Surrogate-model predictions

[ML-r2SCAN+rVV10] Al(111) deposited on AuBr(001) (remark: this method failed a lab check: work of separation): work of separation W_sep = 0.34 J m-2
[ML-r2SCAN+rVV10] Sr(001) on top of C40-structured TaSi2(11−21) (remark: this method has passed no lab check, and failed one on pairs that react): work of separation W_sep = 1.6 J m-2
[ML-r2SCAN+rVV10] NbSe3(10-1) deposited on YB4(100): work of separation W_sep = 1.18 J m-2
[ML-r2SCAN+rVV10] Mg(0001) deposited on ScPt3(111): work of separation W_sep = 2.87 J m-2
[ML-r2SCAN+rVV10] I4/mmm La2BiO2(103) on I4/mmm MoSi2(001): work of separation W_sep = 1.47 J m-2
[ML-r2SCAN+rVV10] YAlO3(100) deposited on rhombohedral LaAlO3(11-20): work of separation W_sep = 3.77 J m-2
[ML-r2SCAN+rVV10] CdAs2(100) deposited on rhombohedral MoS2(0001): work of separation W_sep = 0.41 J m-2
[ML-r2SCAN+rVV10] Ti6Ge5(010) deposited on TaRu(101): work of separation W_sep = 3.65 J m-2
[ML-r2SCAN+rVV10] Mg(0001) on top of ZrO2(111) (baddeleyite type) (remark: this method failed a lab check: a work of adhesion's change between two substrates): work of separation W_sep = 0.8 J m-2
[ML-r2SCAN+rVV10] Cu3Au(111) deposited on BaMg2Sb2(0001) (remark: this method failed a lab check: work of separation): work of separation W_sep = 1.53 J m-2
[ML-r2SCAN+rVV10] NiAs(10-10) deposited on YPt2(110): work of separation W_sep = 2.2 J m-2
[ML-r2SCAN+rVV10] hexagonal Co(0001) deposited on SnO2(110) (remark: this method failed a lab check: work of separation): work of separation W_sep = 1.63 J m-2
[ML-r2SCAN+rVV10] I4/mmm In(001) on Pnma Pd3B(110): work of separation W_sep = 2.81 J m-2
[ML-r2SCAN+rVV10] P63/mmc Ta4AlC3(0001) on Fm-3m Ni(111): work of separation W_sep = 5.24 J m-2
[ML-r2SCAN+rVV10] ZnO(10-10) deposited on 4H SiC(0001)B: work of separation W_sep = 3.3 J m-2
[ML-r2SCAN+rVV10] ZrTe3(10-1) deposited on NbIr(110): work of separation W_sep = 2.56 J m-2
[ML-r2SCAN+rVV10] Nb5Si3(100) deposited on LuPd(110): work of separation W_sep = 2.95 J m-2
[ML-r2SCAN+rVV10] HoHg(110) deposited on ZrSi2(001): work of separation W_sep = 2.4 J m-2
[ML-r2SCAN+rVV10] P42/mnm RuO2(100) on P-3m1 CaI2(0001) (remark: this method failed a lab check: work of separation): work of separation W_sep = 0.27 J m-2
[ML-r2SCAN+rVV10] Pd4Se(110) deposited on Y3GaO6(110) (remark: this method failed a lab check: work of separation): work of separation W_sep = 1.71 J m-2
[ML-r2SCAN+rVV10] NbGe2(0001) deposited on LaOCl(001) (remark: this method failed a lab check: work of separation): work of separation W_sep = 0.75 J m-2
[ML-r2SCAN+rVV10] NbSb2(10-1) deposited on Cu(110): work of separation W_sep = 1.95 J m-2
[ML-r2SCAN+rVV10] Ag(100) deposited on BaCu2O2(001) (remark: this method failed a lab check: work of separation): work of separation W_sep = 1.14 J m-2
[ML-r2SCAN+rVV10] NiMnSb(110) deposited on B6P(10-11) (remark: this method failed a lab check: work of separation): work of separation W_sep = 2.81 J m-2